Every entry in this file is a machine-learned estimate of what the listed functional would return, not a calculated or measured result. Some random noise has been added.

The segregation energy (negative when the best interface site is more stable than a site inside the semiconductor) for the F_i defect at the interface between Mg and Si(111) (remark: an idealized interface), according to surrogate r²SCAN, is -3.1 eV.
Evaluating the relaxed work of adhesion for the Cu(111)/LiTaO3(10-10) interface with a sheet density of 6.4e14 hydrogen atoms per cm² (remark: not checked against measurements) with surrogate r²SCAN gives 0.4 J m-2.
Here the binding energy of the complex (neutral defects, isolated defects minus complex) for the manganese–manganese complex (Mn_B–Mn_i) in zinc-blende boron nitride is given by surrogate HSE as 1.1 eV.
Checked the surrogate r²SCAN solute segregation energy (energy with the dopant at its preferred interface site less that with it in the semiconductor) for the a-Y2Zr2O7/Si3Ge(001) interface with nitrogen occupying one Si site (remark: an idealized interface; a learned potential made the glass) and got -1.87 eV.
For the Ta_Ge-Zr_Si associate in zinc-blende Si₀.₅Ge₀.₅ (long-range-ordered alloy), the surrogate HSE Eb for neutral pair from neutral constituents (positive if bound) is about 2.2 eV.
Within surrogate HSE, the cluster binding energy (isolated neutral vacancy and dopants minus the neutral cluster) for the vacancy-dopant cluster C2V in diamond cubic Si (Fd-3m) comes to about 1.0 eV.
The predicted binding energy (positive if they attract) (between neutral defects) for Y on Hf's site next to interstitial Pd in HfZrO4 (Pc, an ordered alloy), using surrogate HSE, is 4.65 eV.
The surrogate r²SCAN functional places the best-site segregation energy (interface minus semiconductor interior) for one phosphorus atom in place of a host Si atom at an interface site in the Sc3In (relaxed from COD 2310365)/Si(110) stack (remark: an idealized interface) at about -1.36 eV.
Property: full dissociation energy (cost of separating the cluster into a vacancy and individual dopants, all neutral); system: a dopant-vacancy complex of composition In3SV in diamond-cubic Ge (Fd-3m); surrogate HSE value: about 5.0 eV.
Q: What is the surrogate HSE binding energy (positive if they attract) (between neutral defects) for P on In's site next to Sb on O's site in bixbyite In2O3 (Ia-3)? A: about 1.55 eV.
As for a single hafnium adatom and the V_Te defect on neighbouring sites in 1L MoTe2, the binding energy (cost of moving the two defects far apart, all species neutral) with surrogate HSE comes out at 1.45 eV.
We consider a defect pair of interstitial Li and Sb at the P position (Li_i–Sb_P) in zinc-blende indium monophosphide (F-43m), for which the surrogate HSE pairing energy for neutral defects (energy cost of separating the pair) is about 0.3 eV.
What does surrogate HSE give for the capture energy (drop in energy on adding one neutral interstitial to the neutral cluster) of diamond cubic Si (Fd-3m) containing the gold interstitial attached to a single AlV defect? about 4.98 eV.
Surrogate HSE | a pair made of W at an interstitial site and W at an interstitial site in zinc-blende Si0.5Ge0.5 (chemically ordered alloy) | E_bind (neutral pair from neutral constituents, positive if bound) | 0.9 eV
For Ba on Ga's site next to Nb on Ga's site in zinc-blende GaP (F-43m), we find the surrogate HSE E_bind for neutral defects (energy released on pairing) to be about 2.5 eV.
For a system consisting of a nearest-neighbor Br_Si–Agᵢ pair in diamond cubic silicon, the surrogate HSE complex binding energy (neutral defects, energy released on pairing) is about 1.8 eV.
